ML estimates:

an ML model of a dielectric-dependent hybrid with spin–orbit coupling predicts that the interface of β-(Al0.625Ga0.375)2O3 with β-Al0.75In0.25GaO3 on β-Al2O3(−201) (remark: this method failed a lab check) has a valence band discontinuity ΔEv (positive if higher in β-Al1.25Ga0.75O3) of -0.4 eV.
an ML model of a dielectric-dependent hybrid with spin–orbit coupling gives β-Al1.5In0.5O3/β-Al0.5In0.25Ga1.25O3 on β-Al0.25Ga1.75O3(001) (remark: this method failed a lab check) a valence band discontinuity ΔEv (positive if higher in β-Al1.5In0.5O3) of -0.3 eV.
an ML model of a dielectric-dependent hybrid with spin–orbit coupling gives the interface of KTaO3 with LaAl0.75Y0.25O3 on LaAl0.75Y0.25O3(001) (remark: this method failed a lab check) a valence band discontinuity ΔEv (positive if higher in KTaO3) of -0.2 eV.
an ML model of a dielectric-dependent hybrid with spin–orbit coupling gives the interface of CaTiO3 with CaHfO3 on SrSn0.75Ti0.25O3(001) (remark: this method failed a lab check) a valence band discontinuity ΔEv (positive if higher in CaTiO3) of 0.6 eV.
an ML model of a dielectric-dependent hybrid with spin–orbit coupling predicts that the interface of AgTaO3 with BiLuO3 on Ca0.5Pb0.5Zr0.75Ti0.25O3(001) (remark: this method failed a lab check) has a valence band discontinuity ΔEv (positive if higher in AgTaO3) of -0.5 eV.
an ML model of a dielectric-dependent hybrid with spin–orbit coupling gives the interface of KNbO3 with KNb0.25Sb0.75O3 on Ca0.5Pb0.5SnO3(001) (remark: this method failed a lab check) a valence band discontinuity ΔEv (positive if higher in KNbO3) of 0.4 eV.
an ML model of a dielectric-dependent hybrid with spin–orbit coupling predicts that K0.5Na0.5TaO3/SrHf0.75Ti0.25O3 on SrZrO3(001) (remark: this method failed a lab check) has a valence band discontinuity ΔEv (positive if higher in K0.5Na0.5TaO3) of 0.3 eV.
an ML model of a dielectric-dependent hybrid with spin–orbit coupling predicts that KTa0.5Sb0.5O3/SrSnO3 on LaInO3(001) (remark: this method failed a lab check) has a valence band discontinuity ΔEv (positive if higher in KTa0.5Sb0.5O3) of 0.2 eV.